Machine-learning estimates, not calculations

At the ML-estimated HSE06 hybrid DFT level, P on Ga's site next to interstitial Li in zinc-blende GaAs (space group F-43m) shows an association energy for P$_{Ga}^{0}$ + Li$_{i}^{+1}$ ⇌ (P$_{Ga}$-Li$_{i}$)$^{+1}$ (energy cost of separating the pair) of 0.39 eV.

At the ML-estimated HSE06 hybrid DFT level, interstitial N next to interstitial O in 2H-MoS2 (space group P63/mmc) shows an association energy for Fermi level in the middle of the gap (energy cost of separating the pair) of 0.67 eV.